Estimates for ideal, clean interfaces

ML-predicted r2SCAN+rVV10 predicts that the Y(0001)/ZrO2(111) (baddeleyite structure) interface (remark: this method failed a lab check: a work of adhesion's change between two substrates) has a work of separation of 1.93 J/m^2. ML-predicted r2SCAN+rVV10 gives a GaF3(10-14)/Li2S(110) junction a work of separation of 1.26 J/m^2. ML-predicted r2SCAN+rVV10 gives a RbTmS2(10-14)/Ca2AsI(0001) junction a work of separation of 0.26 J/m^2. ML-predicted r2SCAN+rVV10 predicts that Pm-3m LuMg(111) on P-3m1 La2O3(0001) (remark: this method failed a lab check: work of separation) has a work of separation of 1.55 J/m^2. ML-predicted r2SCAN+rVV10 gives an Ag3Sn(100)/K2O(111) junction (remark: this method failed a lab check: work of separation) a work of separation of 0.46 J/m^2. ML-predicted r2SCAN+rVV10 gives a cubic CuI(110)/ZrSe3(001) junction a work of separation of 0.21 J/m^2. ML-predicted r2SCAN+rVV10 gives Pm-3m NbRh3(110) on I4/mmm NbPd3(112) a work of separation of 4.15 J/m^2. ML-predicted r2SCAN+rVV10 predicts that a PtCoO2(0001)/Cr2AlC(0001) junction has a work of separation of 7.48 J/m^2.